Learned estimates of DFT results for known or invented materials (not simulated directly)

Calculations on (HfO$_2$)$_{0.765}$(Al$_2$O$_3$)$_{0.093}$(ZrO$_2$)$_{0.098}$(TiO$_2$)$_{0.044}$ glass with ML-r2SCAN+rVV10 (remark: a learned potential made the glass) yield a per-atom formation energy of -3.6 eV per atom.

With ML-r2SCAN+rVV10, we obtain for (HfO$_2$)$_{0.913}$(Ta$_2$O$_5$)$_{0.087}$ glass (remark: a learned potential made the glass) a per-atom formation energy of -3.6 eV per atom.

With ML-r2SCAN+rVV10, we obtain for amorphous In68Zn25Sn7 oxide (remark: a learned potential made the glass) a per-atom formation energy of -1.7 eV per atom.

With ML-r2SCAN+rVV10, we obtain for (GeO$_2$)$_{0.58}$(SnO$_2$)$_{0.28}$(ZnO)$_{0.14}$ glass (remark: a learned potential made the glass) a per-atom formation energy of -1.7 eV per atom.

With ML-r2SCAN meta-GGA, we obtain for amorphous Mo71Ni19Ca10 (remark: a learned potential made the glass) a per-atom formation energy of 0.3 eV per atom.

With ML-r2SCAN+rVV10, we obtain for amorphous Zr55La45 oxynitride with 46% N (remark: a learned potential made the glass) a per-atom formation energy of -2.7 eV per atom.

With ML-r2SCAN+rVV10, we obtain for amorphous Zn71Y18La11 oxide (remark: a learned potential made the glass) a per-atom formation energy of -2.3 eV per atom.

With ML-r2SCAN+rVV10, we obtain for Ga$_{19}$As$_{29}$S$_{52}$ glass (at.%) (remark: a learned potential made the glass) a per-atom formation energy of -0.3 eV per atom.